# Estimates from a network trained on simulations for known or invented materials (not simulated directly)

| Compound | Symmetry | Functional | Photon energy at which the direct absorption coefficient reaches 10 μm⁻¹ [eV] |
|---|---|---|---|
| CsAlTe₂ | P1̄ | ML-r2SCAN+rVV10 shifted to the HSE06 gap | 3.65 |
| Sr₂Ca₄ZrMo₄N₁₂ | P2₁/m | ML-r2SCAN shifted to the HSE06 gap | 1.99 |